Compound  Space group  Method  Result
Tl₃As₅O₁₄  P31m  ML-r2SCAN meta-GGA  vibrational Helmholtz energy A_vib at 1000 K -257 meV atom⁻¹
Li₂AlO₉Se₂  I4cm  ML-r2SCAN+U and HSE06  hydrostatic d coefficient magnitude 1.89 pC/N